# Predictions of a model fitted to DFT for real and hypothetical materials (not simulated directly)

Within ML-r2SCAN+U and HSE06, rubidium titanium fluoride (RbTiF₄) in P3m1 is found to have a static εr of 8.

Within ML-r²SCAN, Lu₆Ge₄O₁₇ in P3̄ is found to have a static εr of 12.

cesium neodymium mercury selenide (CsNdHgSe₃) in Cmcm was studied in ML-r2SCAN+rVV10, where its static εr equals 13.

manganese ruthenium oxide (MnRuO₃) in R3̄ was studied in ML-r2SCAN+U and HSE06, where its static εr equals 18.

Within ML-r²SCAN, Na₃SrMg₃AlF₁₄ in R3̄m is found to have a static εr of 9.

Within ML-r²SCAN, RbLa(CO₃)₂ in Pmc2₁ is found to have a static εr of 9.

OsSbS in P2₁/c was studied in ML-r2SCAN+rVV10, where its static εr equals 23.

Within ML-r²SCAN, Ca2Si5N8 in R3m is found to have a static εr of 11.

Within ML-r2SCAN and r2SCAN+rVV10, ScInS3 in P21/m is found to have a static εr of 15.

Within ML-r2SCAN+rVV10, Li3VO4 in I-42m is found to have a static εr of 7.

Within ML-r2SCAN+U and HSE06, Cd3Fe4V6O24 in P-1 is found to have a static εr of 14.

Li9Si7S8 in Fm-3m was studied in ML-r²SCAN, where its static εr equals 10.

Within ML-r²SCAN, CaMg2S3 in Pmc21 is found to have a static εr of 10.

Within ML-r2SCAN and HSE06, Sr2CuTeO6 in I4/m is found to have a static εr of 15.

wadeite-type K₂TiSi₃O₉ was studied in ML-r²SCAN, where its static εr equals 10.

Within ML-r2SCANh, zinc aluminum selenide (Zn₂Al₂Se₅) in P2₁ is found to have a static εr of 8.